Estimates, from a fitted model

# ML-estimated volume per atom [Å³]; ML-estimated Debye temperature [K]; ML-estimated enthalpy of formation [eV per atom]; ML-estimated bulk modulus B [GPa]; ML-estimated thermal conductivity [W/(m K)]
Eu2Re3Sb5 | 23.4, 213, -0.38, 77, 3.9
B₂S₃N₂ | 17.28, 293, -0.29, 15, 6.1
CrRuP | 12.96, 479, -0.57, 200, 9
KLiZnO₂ | 12.92, 437, -1.83, 68, 3.6
Cd₃H₄Mo₂O₁₁ | 12.43, 282, -1.53, 57, 1.7
NSn | 15.37, 348, 0.06, 90, 32
NdRuSb₂ | 23.3, 247, -0.77, 90, 10
TlCoI₃ | 34.0, 110, -0.46, 17, 0.55
SbSeI₂F₆ | 22.5, 141, -1.55, 13, 1.0
FeO₂TeS₂Cl₅ | 24.7, 164, -0.81, 13, 1.0
ZrAgP | 17.30, 342, -0.86, 120, 5.1
Ni₃H₁₄S₃N₂O₁₆ | 8.83, 439, -1.07, 42, 1.9
Gd₄S₃O₄ | 17.52, 318, -3.14, 100, 3.2
ErLiSe₂ | 22.9, 248, -1.91, 45, 2.3
ScAlCS | 14.88, 627, -1.25, 120, 10
potassium europium double molybdate | 15.12, 308, -2.53, 62, 2.8
As₂O₇Sn | 13.62, 411, -1.56, 66, 8
Nd₃HoGe₄Ag₄ | 21.3, 295, -0.69, 90, 1.4
Co₀.₀₈Ru₀.₉₂O₂ | 10.35, 552, -1.11, 270, 17
Si₂TiOs₂ | 14.15, 363, -0.61, 240, 9
Rb₂Cr₃Cl₂F₆ | 17.82, 275, -2.60, 38, 1.6
Mn₃BiP₉O₉ | 16.74, 378, -1.46, 56, 2.4
Ca₂Fe₂Ge₅HO₁₅ | 11.96, 431, -2.11, 110, 2.6
In₀.₂Ga₀.₈Al₃P₄ | 20.7, 478, -0.69, 90, 17